Machine-learning estimates, not calculations

{"compound": "cubic NdB6(111) on top of hexagonal MoP(0001)", "method": "ML-estimated r²SCAN+rVV10", "W_sep [J/m²]": 3.6}
{"compound": "γ-Sr2GeSe4(010) on top of orthorhombic inverse perovskite Sr3SiO(100)", "method": "ML-estimated r²SCAN+rVV10", "W_sep [J/m²]": 1.5}